Estimated by a model fitted to DFT

[ML-r²SCAN+rVV10] Au(111) on B2O3(01−11) (trigonal boria structure) (remark: this method failed a lab check: a work of adhesion's change between two substrates): reversible work per unit area to separate the interface into two free surfaces = 0.34 J/m²
[ML-r²SCAN+rVV10] C2/m BaBiO3(111) on Fm-3m Rb2Te(110): work per unit area to separate the interface into two free surfaces = 0.94 J/m²
[ML-r²SCAN+rVV10] rhombohedral Te4O9(0001) with a cubic K2Pt(111) overlayer: work per unit area to separate the interface into two free surfaces = 1.04 J/m²
[ML-r²SCAN+rVV10] hexagonal Zn(0001) with an α-Pt2Si(101) overlayer: work per unit area to separate the interface into two free surfaces = 2.24 J/m²
[ML-r²SCAN+rVV10] Ca(111) on a TaN-terminated tungsten carbide-type TaN(10−11) substrate (remark: this method has passed no lab check, and failed one on pairs that react): reversible work per unit area to separate the interface into two free surfaces = 2.67 J/m²
[ML-r²SCAN+rVV10] Re(0001) on YF3(111) (β-YF3 structure) (remark: this method failed a lab check: a work of adhesion's change between two substrates): reversible work per unit area to separate the interface into two free surfaces = 0.66 J/m²
[ML-r²SCAN+rVV10] Pnma TiSi(001) on Pmmn RuB2(100): work per unit area to separate the interface into two free surfaces = 3.11 J/m²
[ML-r²SCAN+rVV10] Fe(110) on a Si2N2O(010) substrate (remark: this method failed its lab check): reversible work per unit area to separate the interface into two free surfaces = 2.69 J/m²
[ML-r²SCAN+rVV10] C2/m Pt3Si(11-1) on Fm-3m Ba2MgWO6(111) (remark: this method failed a lab check: work of separation): work per unit area to separate the interface into two free surfaces = 1.42 J/m²
[ML-r²SCAN+rVV10] tetragonal CsN3(101) with a CaFe2O4-type SrY2O4(001) overlayer: work per unit area to separate the interface into two free surfaces = 0.77 J/m²
[ML-r²SCAN+rVV10] tetragonal CuInS2(110) with a monoclinic ZrTe3(10-1) overlayer (remark: this method failed a lab check: work of separation): work per unit area to separate the interface into two free surfaces = 0.62 J/m²
[ML-r²SCAN+rVV10] Pnma NiGe(001) on Pbam Ti9Se2(100): work per unit area to separate the interface into two free surfaces = 4.09 J/m²
[ML-r²SCAN+rVV10] tetragonal BaMoO4(001) with a cubic LaPb3(100) overlayer (remark: this method failed a lab check: work of separation): work per unit area to separate the interface into two free surfaces = 0.74 J/m²
[ML-r²SCAN+rVV10] tetragonal AlGaAs2(100) [zincblende (110)] with a cubic Cu3TaSe4(110) overlayer: work per unit area to separate the interface into two free surfaces = 0.83 J/m²
[ML-r²SCAN+rVV10] P6/mmm ZrB2(0001) on Pmmm KAuO2(010) (remark: this method failed a lab check: work of separation): work per unit area to separate the interface into two free surfaces = 0.54 J/m²
[ML-r²SCAN+rVV10] orthorhombic BaB2Se6(001) with an orthorhombic MoO3(100) overlayer: work per unit area to separate the interface into two free surfaces = 0.31 J/m²
[ML-r²SCAN+rVV10] I4/mmm Mn2Au(001) on P42/mnm SnO2(110) (remark: this method failed a lab check: work of separation): work per unit area to separate the interface into two free surfaces = 2.44 J/m²
[ML-r²SCAN+rVV10] Pt(001) on C-ended WC(0001) (tungsten carbide structure) (remark: this method has passed no lab check, and failed one on pairs that react): reversible work per unit area to separate the interface into two free surfaces = 4.93 J/m²
[ML-r²SCAN+rVV10] β-Mo2N(101) with a NaCl-type TbTe(100) overlayer: work per unit area to separate the interface into two free surfaces = 2.54 J/m²
[ML-r²SCAN+rVV10] La(001) on a TiSi-terminated Ti5Si3(0001) substrate (remark: this method has passed no lab check, and failed one on pairs that react): reversible work per unit area to separate the interface into two free surfaces = 2.57 J/m²
[ML-r²SCAN+rVV10] cubic TiIr3(110) with a tetragonal MnIr(110) overlayer: work per unit area to separate the interface into two free surfaces = 5.16 J/m²
[ML-r²SCAN+rVV10] cubic TiC(100) with an α-Al(110) overlayer: work per unit area to separate the interface into two free surfaces = 2.19 J/m²
[ML-r²SCAN+rVV10] cubic CaF2(110) with a B2 ErMg(100) overlayer (remark: this method failed a lab check: work of separation): work per unit area to separate the interface into two free surfaces = 1.16 J/m²
[ML-r²SCAN+rVV10] cubic KBr(100) with a rhombohedral BaGeF6(11-20) overlayer: work per unit area to separate the interface into two free surfaces = 0.27 J/m²